Calculated results with some random noise added

1. 4H-SiC, pair made of substitutional Be on the Si site and substitutional vanadium on the Si site: approximate HSE06 binding energy (positive if they attract) (between neutral defects) 1.29 eV
2. zinc-blende ZnS in F-43m, pair made of substitutional Ag on the Zn site and a vacant S site (Ag_Zn–Va_S): approximate HSE06 transition level above valence band (+1/-1) 1.58 eV
3. hafnon (HfSiO4), pair made of substitutional F on the O site and substitutional F on the O site (F_O–F_O): approximate HSE06 (remark: the host may rearrange around F_O–F_O(-2); some electrons of F_O–F_O(-4) may be the host's own) transition level above valence band (-2/-4) 6.72 eV
4. bixbyite In2O3, pair made of substitutional Ga on the In site and substitutional Ga on the In site (Ga_In–Ga_In): approximate HSE06 binding energy (positive if they attract) (Ga_In(0) + Ga_In(0) → Ga_In–Ga_In(0)) -0.37 eV